Estimated by a model fitted to DFT

ML-r2SCAN+rVV10 predicts that Fm-3m Rb2O(110) on F-43m SiGe(110) has an ideal work of separation of 1.4 J m-2.
ML-r2SCAN+rVV10 gives I41/amd Mo2N(001) on F-43m ScNiSb(100) (remark: this method failed a lab check: work of separation) an ideal work of separation of 2.7 J m-2.